Estimated by a model fitted to DFT

CoPt(100) deposited on Cu3TaSe4(110)
functional: surrogate r2SCAN+rVV10
remark: this method failed a lab check: work of separation
interface separation energy: 1.73 J m-2